Estimated by a model fitted to DFT

Calculations on a cubic HoTe (100)/hexagonal Ta3AlC2 (0001) stack with ML-estimated r2SCAN+rVV10 yield an interfacial work of separation of 2.2 J m-2.
Calculations on an orthorhombic Si2CN4 (100)/tetragonal LuPO4 (100) stack with ML-estimated r2SCAN+rVV10 yield an interfacial work of separation of 0.7 J m-2.